Estimates from a network trained on simulations for real and hypothetical materials:

When a Cr(110) coating on Al-terminated AlB2(10−14) is calculated with ML-r2SCAN+rVV10 (remark: this method failed a lab check), the work of separation is 3.51 J m⁻².
When CeGeO4 (I41/amd, no. 141) is calculated with ML-r2SCAN (remark: without LO-TO splitting), the highest-frequency Γ mode without LO–TO splitting is 806 1/cm.
We ran ML-r2SCAN on Re2Nb2Na2O13 (P2/m, no. 10) and found that its εs is 17.3.
We ran ML-r2SCAN+rVV10 on K4TlBr5 (I4/m) and found that its electron band mass is 0.69 m0.
We ran ML-r2SCAN+rVV10 on a Cd(0001) coating on ScN(001) (remark: this method failed a lab check) and found that its work of separation is 0.83 J m⁻².
When Nb5Si3 on InP(001) is calculated with ML-r2SCAN, the interfacial energy γ is 0.61 J m⁻².
When Sb on Ge's site in SrGe4O9 (P321) is calculated with ML-r2SCAN with HSE06 band edges (remark: further charges may be stable), the (+/0) CTL above the VBM is 4.28 eV.
We ran ML-r2SCAN+rVV10 on a RuAl(110) coating on ScPO4(100) (remark: this method failed a lab check) and found that its work of separation is 0.77 J m⁻².
When a film of Re3Fe on HfSiO4 is calculated with ML-r2SCAN (remark: a learned potential made the glass), the unrelaxed work of adhesion is 1.59 J m⁻².
When Zn on Ga's site in AgZn2GaS4 (I-42m) (in the growth that favours it most) is calculated with ML-r2SCAN with HSE06 band edges (remark: further charges may be stable), the defect formation energy with EF halfway between the VBM and CBM is 0.09 eV.
We ran ML-HSE06 on GaCu2DySr2O7 (Ima2, no. 46) and found that its high-frequency dielectric constant is 4.17.
We ran ML-r2SCAN+rVV10 with HSE06 band edges on the CaCO3(21-34) (R-3c)/BaSnO3(100) (Pm-3m) heterojunction, fit 4 and found that its VBO (CaCO3 relative to BaSnO3) is -0.17 eV.